Surrogate-model predictions

Sc(0001)/Nb2C(01−12) interface by ML-predicted r²SCAN+rVV10 (remark: this method has passed no lab check, and failed one on pairs that react) → ideal work of separation 3.31 J m-2
BaO2(001) with a NbTe2(20-1) overlayer by ML-predicted r²SCAN+rVV10 (remark: this method failed a lab check: work of separation) → ideal work of separation 0.38 J m-2
TiS2(0001) with a B6O(10-11) overlayer by ML-predicted r²SCAN+rVV10 → ideal work of separation 1.46 J m-2
Rh(001)/LiGaO2(100) interface by ML-predicted r²SCAN+rVV10 (remark: this method failed a lab check: a work of adhesion's change between two substrates) → ideal work of separation 2.36 J m-2
KO(110) with a MgB2(10-10) overlayer by ML-predicted r²SCAN+rVV10 (remark: this method failed a lab check: work of separation) → ideal work of separation 2.05 J m-2
Fm-3m Pt(111) on P212121 Ag2GeO3(001) by ML-predicted r²SCAN+rVV10 (remark: this method failed a lab check: work of separation) → ideal work of separation 2.05 J m-2
Cmc21 BaMgF4(010) on Pbcn CaB2O4(001) by ML-predicted r²SCAN+rVV10 → ideal work of separation 0.52 J m-2
V(110) on W2B(101) (CuAl2 structure) by ML-predicted r²SCAN+rVV10 (remark: this method has passed no lab check, and failed one on pairs that react) → ideal work of separation 5.65 J m-2